The following values are all machine-learning estimates of the named functional's results, rather than calculations or measurements. Some random noise has been added.

If you need the interstitial-to-cluster binding energy for germanium containing interstitial Pd attached to a monovacancy with four Ga substituted in its first shell (remark: all defects neutral), ML-HSE06 gives about 3.2 eV.
The ML-HSE06 data give the total binding energy (energy released on assembling the neutral cluster from isolated neutral defects) for the dopant-decorated vacancy PC2V in Ge as about 1.6 eV.
With exchange and correlation described by ML-r2SCAN, the interfacial dopant segregation energy for the Li_i defect at the junction of ErBi and Si(110) (remark: an idealized interface) is about -0.6 eV.
With the ML-HSE06 functional, the binding energy (drop in energy from two distant neutral defects to one neutral pair) for a pair of adjacent defects in germanium comprising the Cr_Ge substitutional defect and the N_i defect works out to about 2.2 eV.
ML-r2SCAN | the Cr_i defect in the interfacial region of Be5Au (relaxed from COD 1510596)/Si(001) (remark: an idealized interface) | solute segregation energy (energy with the dopant at its preferred interface site less that with it in the semiconductor) | about -1.0 eV
